Estimated by a model fitted to DFT

At the estimated r2SCAN+rVV10 level, P63/mmc Ru(10-10) on R-3c AlF3(11-20) (remark: this method failed a lab check: work of separation) shows an interface separation energy of 0.62 J/m2.

At the estimated r2SCAN+rVV10 level, a film of rock-salt NbN(100) on NbP(101) shows an interface separation energy of 2.47 J/m2.

According to estimated r2SCAN+rVV10, R-3m Bi(0001) on P-6m2 WC(10-11) has an interface separation energy of 1.63 J/m2.

At the estimated r2SCAN+rVV10 level, a film of Nb2GaC(0001) on V3S(110) shows an interface separation energy of 4.03 J/m2.

At the estimated r2SCAN+rVV10 level, a film of LaPd3(110) on Ti3AlC(110) shows an interface separation energy of 4.78 J/m2.

At the estimated r2SCAN+rVV10 level, P6/mmm NdGa2(10-11) on R-3m Sb2Te3(0001) (remark: this method failed a lab check: work of separation) shows an interface separation energy of 0.88 J/m2.

According to estimated r2SCAN+rVV10, P-3m1 HfTe2(0001) on P63mc CdS(0001)A (remark: this method failed a lab check: work of separation) has an interface separation energy of 0.31 J/m2.

According to estimated r2SCAN+rVV10, a film of BeO(10-10) on Sr2Sn(001) has an interface separation energy of 0.89 J/m2.

According to estimated r2SCAN+rVV10, a film of LuPd(111) on NaInSe2(01-12) (remark: this method failed a lab check: work of separation) has an interface separation energy of 2.17 J/m2.

At the estimated r2SCAN+rVV10 level, a film of MoGe2(101) on PtAl(100) shows an interface separation energy of 2.5 J/m2.

At the estimated r2SCAN+rVV10 level, a film of Ca3SiO(001) on KO(110) shows an interface separation energy of 1.2 J/m2.

At the estimated r2SCAN+rVV10 level, I4/mmm Dy2O2Te(102) on R3m InSe(0001) shows an interface separation energy of 0.34 J/m2.

According to estimated r2SCAN+rVV10, a film of CuGaSe2(103) on CaPdF6(01-12) has an interface separation energy of 0.8 J/m2.

At the estimated r2SCAN+rVV10 level, Fd-3m HfMo2(111) on R-3c Al2O3(01-12) (remark: this method failed a lab check: work of separation) shows an interface separation energy of 2.25 J/m2.

According to estimated r2SCAN+rVV10, a film of AlF3(01-12) on LiOH(001) has an interface separation energy of 0.17 J/m2.

At the estimated r2SCAN+rVV10 level, Fd-3m TiW(111) [bcc (111)] on Fm-3m Ir(110) shows an interface separation energy of 7.27 J/m2.

According to estimated r2SCAN+rVV10, a film of CoAl(110) on Pb2ZrTiO6(110) [perovskite (100)] (remark: this method failed a lab check: work of separation) has an interface separation energy of 1.71 J/m2.

According to estimated r2SCAN+rVV10, a film of VN(100) on LaPt2(111) has an interface separation energy of 2.09 J/m2.

At the estimated r2SCAN+rVV10 level, P-3m1 CaMg2Bi2(0001) on Pnna BiTaO4(010) shows an interface separation energy of 1.13 J/m2.

At the estimated r2SCAN+rVV10 level, a film of OsP2(010) on ZnCl2(110) shows an interface separation energy of 0.81 J/m2.

At the estimated r2SCAN+rVV10 level, a film of NbAu2(10-10) on Pd3Sn(110) shows an interface separation energy of 4.01 J/m2.

According to estimated r2SCAN+rVV10, a film of LaGa2(0001) on CsBr(110) (remark: this method failed a lab check: work of separation) has an interface separation energy of 0.46 J/m2.

At the estimated r2SCAN+rVV10 level, P42/mnm MoO2(001) on R-3 Mo3Te4(10-11) shows an interface separation energy of 1.21 J/m2.

According to estimated r2SCAN+rVV10, I-42m V3S(110) on I-43d Sc4C3(110) (remark: this method failed a lab check: work of separation) has an interface separation energy of 2.35 J/m2.